Estimates, from a fitted model

Columns: ML-estimated compression modulus [GPa]; ML-estimated Debye temperature θ_D [kelvin]
O2Br50 is 8.9 112
PdBr3 is 17.2 139
ZrGa4Ti2 is 113 396
YOs4As12 is 146 359
Pt2MgPd2 is 182 275
tungsten monohydride (P63mc) is 254 409
Cr2CSe is 145 440
Ba12Sc14O33 is 114 426
Co3W3N is 360 412
Pt2F6 is 34.8 204
ErP12Os4 is 196 487
NaFeSi2Se6 is 28.4 193
CsSrSb is 18.2 134
KFeI3 is 15.0 123
SrGd4Lu2Se6O28 is 93 345
Tb2WO6 is 153 403
Cd5Ta2O10 is 151 344
Sc0.55Zr0.3F3.45 is 59 439
Fe0.5Mn0.5 (Fm-3m) is 136 455
Yb0.3Lu0.7 is 28.6 141
P2C3 is 30.0 404
Fe2.925Sr0.0324Ca0.0486Lu0.069Al1.9Ge3O12 is 180 611
Ag2.4Cu0.6N is 91 221
Zn10Si3H4O18 is 89 396
Sb4I2O5 is 26.9 187
Ti2AlC0.78N0.22 is 148 700
K0.69Na1.31MgC2O6 is 60 494
Cd3Hg2GeSe7 is 38.9 166
LaPd2In2 is 84 175
Ca(HSe)2 is 20.3 206
TaF2 is 110 284
Zn(MnN)2 is 122 466